Estimates, from a fitted model

# ML-estimated elastic constant C11 [gigapascals]; ML-estimated volume per atom [Å³]; ML-estimated thermal conductivity k [W/(m K)]; ML-estimated Debye temperature [kelvin]; ML-estimated energy of formation [eV/atom]
ordered Al0.8In0.2As: 110 23.6 12 350 -0.53
MnSiCu2: 150 12.33 27 340 -0.13
NiBrF: 110 17.64 4.4 240 -1.42
Al3Ti2Sn2: 180 18.13 16 400 -0.38
MnGeCS5: 45 23.1 2.1 230 -0.38
Ba2TiBrF7: 70 17.70 1.3 240 -3.75
rhombohedral TlHF2 (No. 166): 30 15.82 0.79 140 -1.70
ScI3: 31 38.3 1.2 130 -1.40
La0.33Ce0.67Sn3: 80 26.6 18 210 -0.61
Zr6TaC6: 450 13.41 25 620 -1.04
Nb0.4099Ta0.0041Mo0.588Co1.998: 350 12.48 16 450 -0.11
NdZrAlPt: 150 21.5 7.5 240 -0.89
Nb0.32Mo0.68: 350 16.55 67 370 -0.04
Ir2MnSn: 250 15.33 28 250 -0.34
Nb2PdPt2RhAu2: 300 15.52 22 240 -0.39
ZrCu2: 180 15.29 22 310 -0.17